Properties predicted by machine learning for materials that may not exist:

RaSrLa4H16 in P-1, at 300 K
functional: ML-DFT-r2SCAN
lattice contribution to thermal conductivity in the isotopically pure limit: 4.2 W m⁻¹ K⁻¹

monoclinic BaO₂Pt in Pm, T = 300 K
functional: ML-r2SCAN+rVV10
lattice contribution to thermal conductivity in the isotopically pure limit: 7.3 W m⁻¹ K⁻¹